Q: What does ML-DFT (r2SCAN) give for Sr9Ca3In9Ni5Sn9 (P4mm)?
A: The shear-wave speed c<sub>s</sub> is 2.17 km/s.

Task: estimate the ML-r2SCAN+rVV10 result for N<sub>8</sub>H<sub>9</sub>TeO<sub>2</sub> (Cmc2<sub>1</sub>).
Answer: shear-wave speed c<sub>s</sub> 2.00 km/s

Task: estimate the ML-DFT (r2SCAN) result for Sr<sub>4</sub>Al<sub>11</sub>Zn<sub>3</sub>Ga<sub>6</sub> (P6/m).
Answer: shear-wave speed c<sub>s</sub> 2.87 km/s

Q: What does ML-DFT (r2SCAN) give for Co<sub>3</sub>Re<sub>4</sub>Ge<sub>3</sub>PtRh (Pnma)?
A: The shear-wave speed c<sub>s</sub> is 2.57 km/s.